Q: What does ML-r²SCAN give for Mg2GaSn (Amm2)?
A: The highest plasma frequency is 6.48 eV.

Task: estimate the ML-r²SCAN result for Au12Co3Cr3ZnPr3 (F-43m).
Answer: least unscreened plasma energy over polarisations 2.24 eV